# ML estimates for real and hypothetical materials

[ML-r2SCAN] AgCo2Mg5Dy4Sr2 (space group P21/m, No. 11): phonon-limited resistivity at 300 K = 73 μΩ cm
[ML-r2SCAN] Ca-Pd compound CaPd2 (space group P63/mmc, No. 194): phonon-limited resistivity at 300 K = 21.1 μΩ cm
[ML-r2SCAN] Y2Mn3Si5 (yttrium manganese silicide) (space group P4/mnc, No. 128): phonon-limited resistivity at 300 K = 120 μΩ cm
[ML-PBEsol] ZnNiAs2 (zinc nickel arsenide) (space group Amm2, No. 38): phonon-limited resistivity at 300 K = 24.6 μΩ cm
[ML-r2SCAN] CaNiC (calcium nickel carbide) (space group P42/mmc, No. 131): phonon-limited resistivity at 300 K = 11.1 μΩ cm
[ML-r2SCAN] AuPt8MoCu3Ti3 (space group F-43m, No. 216): phonon-limited resistivity at 300 K = 45.7 μΩ cm
[ML-r2SCAN] Co-Zr-Sn compound Co2ZrSn (space group Fm-3m, No. 225): phonon-limited resistivity at 300 K = 27.3 μΩ cm
[ML-r2SCAN] Ce-Pt compound CePt8 (space group F-43m, No. 216): phonon-limited resistivity at 300 K = 28.8 μΩ cm
[ML-r2SCAN] La-Pd-Zn compound LaPd4Zn8 (space group I4/mmm, No. 139): phonon-limited resistivity at 300 K = 25.1 μΩ cm
[ML-r2SCAN] Zr-Cu-In compound Zr4Cu2In5 (space group C2/m, No. 12): phonon-limited resistivity at 300 K = 60 μΩ cm
[ML-PBEsol] Pt5Pd2Cu2Ga2Sr2 (space group Pmmm, No. 47): phonon-limited resistivity at 300 K = 13.7 μΩ cm
[ML-r2SCAN] Ti4Co7Si6 (space group Im-3m): phonon-limited resistivity at 300 K = 133 μΩ cm
[ML-PBEsol with spin–orbit coupling] ScCuSn (space group P63mc): phonon-limited resistivity at 300 K = 26.6 μΩ cm
[ML-r2SCAN] Y-Co-Sn compound YCoSn (space group Pnma, No. 62): phonon-limited resistivity at 300 K = 111 μΩ cm
[ML-r2SCAN] Mg3Fe8Co11Ge7 (magnesium iron cobalt germanide) (space group R-3m, No. 166): phonon-limited resistivity at 300 K = 22.6 μΩ cm
[ML-r2SCAN] Ba-Mg compound Ba6Mg23 (space group Fm-3m, No. 225): phonon-limited resistivity at 300 K = 95 μΩ cm
[ML-r2SCAN] Pt5AgGe (platinum silver germanide) (space group P4/mmm, No. 123): phonon-limited resistivity at 300 K = 14.3 μΩ cm
[ML-PBEsol] Sc6Rh5Cu (space group Immm): phonon-limited resistivity at 300 K = 11.0 μΩ cm
[ML-r2SCAN] PrRe4Si2 (praseodymium rhenium silicide) (space group Cmmm, No. 65): phonon-limited resistivity at 300 K = 31.6 μΩ cm
[ML-r2SCAN] Mn-Rh-Pd compound Mn2Rh9Pd (space group P4/mmm, No. 123): phonon-limited resistivity at 300 K = 24.4 μΩ cm
[ML-PBEsol] Tl2PdTe2 (thallium palladium telluride) (space group Immm, No. 71): phonon-limited resistivity at 300 K = 72 μΩ cm
[ML-r2SCAN] LaCo2Si2 (lanthanum cobalt silicide) (space group I4/mmm, No. 139): phonon-limited resistivity at 300 K = 19.6 μΩ cm
[ML-r2SCAN] Sc3Ta3N (scandium tantalum nitride) (space group R-3m, No. 166): phonon-limited resistivity at 300 K = 103 μΩ cm
[ML-r2SCAN] TiNi2O2 (space group P4/nmm): phonon-limited resistivity at 300 K = 33.5 μΩ cm